# Surrogate-model predictions for known or invented materials

| Formula | Symmetry | Case | Functional | Remark | Result |
|---|---|---|---|---|---|
| monolayer BiOCl on CoSi2(111) | - | - | ML-r²SCAN+rVV10 | - | unrelaxed interfacial cleavage energy 0.3 J m⁻² |
| Y2Rh4InGe | No. 123 | - | ML-r2SCAN meta-GGA | - | ωp 3.6 eV |
| interface between La3Se4 and AlGaN2 (000-1) | - | - | ML-r²SCAN with HSE06 band edges | this method failed a lab check | ΦBn 2.2 eV |
| MgAs2O6 | P-31m | As vacancy | ML-r²SCAN with HSE06 band edges | further charges may be stable | (+1/0) level relative to the valence band maximum 1.7 eV |
| interface between YNi3 and CdTe (001) | - | - | ML-r2SCAN meta-GGA | - | specific interfacial energy -0.1 J m⁻² |
| In0.75Al0.125Ga0.125As/In0.6875Al0.3125P heterojunction, strained to InP (110) | - | - | ML-HSE06+SOC | this method failed a lab check | VBO (In0.75Al0.125Ga0.125As − In0.6875Al0.3125P) 0.5 eV |
| (010) VBe2N3 surface | No. 15 | from the bulk band edges | ML-r2SCAN meta-GGA | - | ionisation energy 5.2 eV |
| BaWO4 (001)/Pd (111) interface | - | - | ML-r²SCAN+rVV10 with HSE06 band edges | - | ΦBn 2.7 eV |
| KGdTe2O8 | C2/c | - | ML-r2SCAN meta-GGA | - | predicted energy band gap 2.7 eV |
| (11-22) USi2Ni10Mo2Pt6 surface | No. 156 | - | ML-r2SCAN meta-GGA | - | surface energy per unit area 2.0 J m⁻² |
| orthorhombic BiVO4 (010) on top of Sb2S3 (100) | - | - | ML-r²SCAN+rVV10 | this method failed a lab check | work of interfacial separation 0.3 J m⁻² |
| interface between Li and 4H-SiC (000-1) | - | - | ML-r²SCAN with HSE06 band edges | this method failed a lab check | ΦBn 2.4 eV |
| SrLa3Y2Te6 | C2/m | - | ML-r²SCAN+rVV10 | - | bulk modulus 58 GPa |
| Au5Pd7Ga3Ca5 | No. 141 | - | ML-r2SCAN meta-GGA | - | ωp 3.3 eV |
| Ga3Hf3C | No. 227 | - | ML-r2SCAN meta-GGA | without LO-TO splitting | highest phonon wavenumber at q = 0 (without LO–TO splitting) 572 cm⁻¹ |
| CuCsPTeSe2 | No. 14 | at 300 K | ML-r2SCAN meta-GGA | - | kL (no isotope scattering) 0.32 W/mK |
| SnZrGeO6 | No. 150 | - | ML-r²SCAN+U and HSE06 | - | static k value 17 |
| Al9Si2O19La | No. 68 | - | ML-r2SCAN meta-GGA | - | electronic contribution to the dielectric constant from r2SCAN 2.9 |
| Al0.375Ga0.625As/In0.625Ga0.375P heterojunction, strained to GaAs (001) | - | - | ML-HSE06+SOC | this method failed a lab check | VBO (Al0.375Ga0.625As − In0.625Ga0.375P) 0.2 eV |
| (010) ZrCu surface | No. 12 | - | ML-BEEF-vdW, on RPBE's structures | - | S adsorption energy (BEEF-vdW) -3.4 eV |
| La5Bi4Te | Immm | - | ML-r²SCAN+rVV10 | - | ωp 2.6 eV |
| Mo5V6Si | No. 71 | - | ML-r2SCAN meta-GGA | - | E_form -0.2 eV/atom |
| (100) InKTe2 surface | No. 140 | from the bulk band edges | ML-r²SCAN+rVV10 | - | ionisation energy 5.7 eV |
| SrAgP (10-10)/Te (10-10) heterostructure | - | - | ML-r²SCAN+rVV10 with HSE06 band edges | - | VBO (SrAgP − Te) 0.4 eV |
| A15 W (100) on top of Ni5Ge3 (001) | - | - | ML-r²SCAN+rVV10 | this method failed a lab check | work of interfacial separation 5.0 J m⁻² |
| AlCd4PTe4 | No. 46 | - | ML-r²SCAN+rVV10 | without LO-TO splitting | highest phonon wavenumber at q = 0 (without LO–TO splitting) 419 cm⁻¹ |
| P4/mmm CoPt(100) on Pm-3m PbTiO3(100) | - | - | ML-r²SCAN+rVV10 with HSE06 band edges | this method failed a lab check | ΦBn 0.4 eV |
| monolayer GaSe on NiSi2(110) | - | - | ML-r²SCAN+rVV10 with HSE06 band edges | this method failed a lab check | ΦBn 1.3 eV |
| cadmium metastannate | No. 15 | - | ML-r²SCAN+rVV10 | - | bulk modulus 149 GPa |
| VMnYO6 | No. 149 | - | ML-r²SCAN, quasi-harmonic to first order | - | direction-averaged linear expansion coefficient αL(300 K) computed with the r2SCAN functional 7 ×10⁻⁶ K⁻¹ |
| Ti2C (100) on top of GaF3 (10-14) | - | - | ML-r²SCAN+rVV10 | this method failed a lab check | work of interfacial separation 2.7 J m⁻² |
| HfNa2GeO5 | No. 129 | V_O defect | ML-DD-RSH-CAM | further charges may be stable | (0/-1) level relative to the valence band maximum 7.0 eV |